These calculated values have been blurred a little, so none is exact

approximate HSE06 predicts that Lu at a Hf site next to N substituting for O in monoclinic HfO2 [P21/c] (remark: the host may rearrange around Lu_Hf–N_O(+5); Lu_Hf–N_O(+5) may not be converged; the host may rearrange around Lu_Hf–N_O(+4)) has a position of the +5/+4 level above the VBM of 0 eV.
approximate HSE06 gives the first-neighbour pair formed by B on the Al sublattice and the Ga_Al substitutional defect in wurtzite AlN a thermodynamic charge transition level (+1/0) from the valence band of 0.41 eV.
approximate HSE06 gives a complex of C at an O site and a Cu atom at an interstitial site in α-quartz SiO2 a transition level above valence band (0/-1) of 5.35 eV.
approximate HSE06 predicts that a nearest-neighbor pair of interstitial sodium and gold substituting for silicon in diamond cubic Si has a ε(+1/0) referenced to the valence band edge of 0.4 eV.